| Compound | Symmetry | Theory | Predicted energy gap [eV] |
|---|---|---|---|
| Sr2SbO3 | P-3 | ML-r2SCAN | 0.1 |
| SrIn₈Si₃ | C2/m, no. 12 | ML-r2SCAN | 0.0 |